Machine-learning estimates:

* Bi in Ta at 450 K: ML-DFT (r2SCAN) free energy of segregation to grain boundaries -0.8 eV